Output of a DFT surrogate for real and hypothetical materials:

At the ML-r2SCAN with HSE06 band edges level, HfPd3 on 4H-SiC(000-1) (remark: this method failed a lab check) shows a Φ_Bn of 1.21 eV.
At the ML-DFT (r2SCAN) level, RbOsO4F (space group #12) (remark: without LO-TO splitting) shows a maximum zone-center phonon frequency (no LO-TO splitting) of 1012 cm⁻¹.
According to ML-r2SCAN+D4, Sc10Cd8PRu2 (space group #35) has a bulk modulus K of 81 GPa.
According to ML-RPBE, ordered Ge0.25Si0.75(100) (space group #122) has an oxygen adsorption energy calculated with the RPBE functional of -1.20 eV.
According to ML-r2SCANh, BaMnSc2S5 (space group #36) has an estimated E_g of 2.07 eV.
At the ML-r2SCAN+rVV10 level, Ge2S3(112) (space group #62) shows a surface energy σ of 0.26 J/m^2.
According to ML-r2SCAN with HSE06 band edges, a Mn interstitial in Li2Mn2O7 (space group #15) (remark: further charges may be stable) has an E(1+/0) - E_VBM of 1.85 eV.
According to ML-r2SCAN+rVV10, antimony sulfide (Sb2S3) (space group #62) has a lattice contribution to the thermal conductivity at room temperature (directional average, single isotope per element, r2SCAN + BTE) of 1.41 W/m·K.
At the ML-r2SCAN+rVV10 with HSE06 band edges level, 1L-α-In2Se3 (tetrahedral In down) supported on RuO2(110) (remark: this method failed a lab check) shows a Φ_Bn of 0.96 eV.
According to ML-r2SCAN+rVV10, amorphous hafnium titanium barium oxide (Hf0.65Ti0.26Ba0.09O1.91) (remark: a learned potential made the glass) has a density ρ of 7.65 g cm⁻³.
According to ML-DFT (r2SCAN), Fe5Co2Al7 (space group #65) has an ω_p of 2.67 eV.
At the ML-r2SCAN+U level, TiZn2CrMo5O14 (space group #99) (remark: without LO-TO splitting) shows a maximum zone-center phonon frequency (no LO-TO splitting) of 742 cm⁻¹.